Estimates, from a fitted model

For each compound: ML-estimated formation enthalpy [eV/atom]; ML-estimated thermal conductivity [W/(cm K)]
ZrRh2, -0.68, 0.125
Sm2Pb2O7, -2.32, 0.0182
cubic Mn2S [Fd-3m], -0.51, 0.0345
P8O15, -2.16, 0.051
Na2Al, 0.03, 0.309
SrBr2O6, -0.82, 0.0163
Ti4As3, -0.99, 0.0483
YbCdNi4, -0.31, 0.238
Cs3LiCd3GaBr13, -1.47, 0.00369
SbBr4, -0.54, 0.0064
Sr2Si3O8, -3.33, 0.0259
TlIBr2, -0.53, 0.00429
Fe6N4.968S0.432, -0.23, 0.122
KAlGe2O6, -2.41, 0.0365
ScC, -0.71, 0.206
NiIn3, -0.17, 0.281
K2Cu7AsSe4S3, -0.47, 0.0060
CaZrSb2 [R-3m], -1.00, 0.104
Co3Ge, -0.13, 0.254
K3Fe, 0.19, 0.213
hexagonal As2Co7 [P-62m], -0.11, 0.076
Na6RbAl2O6F, -2.42, 0.0167
TiInCo2, -0.35, 0.277
TaHO3, -2.47, 0.052